Estimates, from a fitted model

ML-estimated formation enthalpy [eV/at.]
BaGa₂F₈ = -3.30
PrMg₃CoO₆ = -2.80
TbGa2Co (Cmcm) = -0.59
FeAg (Pm3̄m) = 0.26
In₂Zr₂O₅Se₂ = -2.42
Cs₂LaKCl₆ = -2.47
Al3B2Br15 = -1.07
Li6F = -0.85
Mg2.08Rh0.92O4 = -2.18
AgCNSe = 0.33
Hg3Rh2O6 = -0.74
ScBi₃ = -0.40
PdPb₀.₇₉₉Ba₀.₁₄₁O₂ = -1.04
LuNO = -2.43
CoH2ClO5 = -0.72
BaAg₆Fe₂S₆ = -0.56
Ge₂N₂S (Cmc2₁) = -0.29
Au₃Ni = 0.04
La₃Ge = -0.56
MoSi = -0.42
La₄Sn₃ = -0.86
TeS = 0.00
Cd2N6 = 0.53
Rb₂LiPdI₇ = -0.94